# Approximate values from a learned model for possibly hypothetical materials (not calculations)

ML-DFT-r2SCAN run on HfRuSi [Pnma, orthorhombic] finished: vibrational free energy F_vib at T = 1000 K = -338 meV atom⁻¹
ML-r2SCAN+U run on CoPdF6 [R-3] finished: vibrational free energy F_vib at T = 1000 K = -256 meV atom⁻¹
ML-DFT-r2SCAN run on Cu₃Sn₂H₄NF₁₅ [R-3, rhombohedral] finished: vibrational free energy F_vib at T = 1000 K = -202 meV atom⁻¹
ML-r2SCAN+U run on Gd₄Mg₅Tl₆O₁₄ [P2₁/c, monoclinic] finished: vibrational free energy F_vib at T = 1000 K = -323 meV atom⁻¹
ML-DFT-r2SCAN run on HfSc₂₆BeIn₂N₃₄ [P-1, triclinic] finished: vibrational free energy F_vib at T = 1000 K = -182 meV atom⁻¹
ML-DFT-r2SCAN run on CoTi₂S₄ [Fd-3m, cubic] finished: vibrational free energy F_vib at T = 1000 K = -302 meV atom⁻¹
ML-r2SCAN+U run on RbNpF₆ [R-3, rhombohedral] finished: vibrational free energy F_vib at T = 1000 K = -377 meV atom⁻¹
ML-DFT-r2SCAN run on Mg3Nb2O8 [Cmce] finished: vibrational free energy F_vib at T = 1000 K = -183 meV atom⁻¹
ML-r2SCAN+rVV10 run on Hf3SeO8 [P-1] finished: vibrational free energy F_vib at T = 1000 K = -222 meV atom⁻¹
ML-DFT-r2SCAN run on CaGa(BO3)F2 [P63/m] finished: vibrational free energy F_vib at T = 1000 K = -188 meV atom⁻¹
ML-DFT-r2SCAN run on Be₂InFe₁₂Si₁₅ [I4mm, tetragonal] finished: vibrational free energy F_vib at T = 1000 K = -223 meV atom⁻¹
ML-r2SCAN+rVV10 run on CeNCl [R-3m, rhombohedral] finished: vibrational free energy F_vib at T = 1000 K = -305 meV atom⁻¹
ML-r2SCAN+rVV10 run on IrSb₂ [P-3m1, trigonal] finished: vibrational free energy F_vib at T = 1000 K = -443 meV atom⁻¹
ML-r2SCAN+U+rVV10 run on CrTa₂O₅N [Cm, monoclinic] finished: vibrational free energy F_vib at T = 1000 K = -188 meV atom⁻¹
ML-DFT-r2SCAN run on Mg₅Si₂O₈Br₂ [P2₁/c, monoclinic] finished: vibrational free energy F_vib at T = 1000 K = -190 meV atom⁻¹
ML-r2SCAN+rVV10 run on Ba₂AlPtO [P2₁/m, monoclinic] finished: vibrational free energy F_vib at T = 1000 K = -452 meV atom⁻¹